Properties predicted by machine learning for materials that may not exist (not calculations):

With ML-r²SCAN, we obtain for AlGeO3(2-1-11) (#162) a specific surface energy of 1.59 J/m2. With ML-r²SCAN, we obtain for O5ScTi2(11-2) (#15) a specific surface energy of 1.18 J/m2. Calculations on CsMoO7Re(110) (#36) with ML-r²SCAN+U+rVV10 yield a specific surface energy of 0.33 J/m2. Calculations on Cl2In32S31Te15(121) (#8) with ML-r²SCAN yield a specific surface energy of 0.35 J/m2. With ML-r²SCAN+rVV10, we obtain for the (11-21) surface of CsPt3In4Zn (P6/mmm) a specific surface energy of 0.73 J/m2. Calculations on La2Sn(101) (#62) with ML-r²SCAN yield a specific surface energy of 0.81 J/m2. Calculations on CTa3(11-21) (#182) with ML-r²SCAN yield a specific surface energy of 2.83 J/m2. With ML-r²SCAN+rVV10, we obtain for Cl6LaNa2Rb(0001) (#146) a specific surface energy of 0.24 J/m2.